A fitted model's guesses for materials that may not exist (not simulated directly).

At the ML-r2SCAN+rVV10 with HSE06 band edges level, VNi₃(001) (I4/mmm) on top of InGaSb₂(112) (P-4m2) [zincblende (110)] (remark: this method failed a lab check) shows an n-type barrier height of -0.10 eV.
At the ML-r²SCAN level, InAlMoO₆ (P-31c) shows an electron effective mass of 1.00 m_0.
According to ML-r²SCAN, Sr3PtCu2 (P-3m1) has a predicted energy gap of 0.00 eV.
According to ML-r²SCAN, La₃CuN (Pnma) has a predicted energy gap of 0.00 eV.
According to ML-r2SCAN+rVV10, In₂₂.₂Sn₁₀.₄Zr₄.₄O₆₃ glass (remark: a learned potential made the glass) has a material density of 6.60 g/cm^3.
At the ML-r2SCAN on a learned potential's paths level, Tl vacancy migration in EuTl₃ (Pm-3m) (path: the easiest) shows an Em of 0.35 eV.
According to ML-r²SCAN, V3Se4 (P63/m) has a ρ(300 K) of 230 μΩ·cm.
At the ML-r²SCAN level, VTa₃ (Immm) shows a formation enthalpy of 0.02 eV per atom.